Estimates, from a fitted model

compound | ML-estimated energy gap [eV]
SrHg2N2 (P-3m1) = 0.8
K$_{2}$TeW$_{2}$O$_{9}$ = 3.7
HoCa$_{2}$SbO$_{6}$ = 4.1
Ba$_{0.95}$Ca$_{0.05}$Lu$_{2}$NiO$_{5}$ = 2.3
In$_{0.14}$Ga$_{0.86}$NO$_{0.05}$ = 2.8
Ge2SO = 1.9
Ga0.5Sb1.5Se0.15 = 0.61
Mg$_{2}$P$_{2}$S$_{1.75}$O$_{5.25}$ = 5.9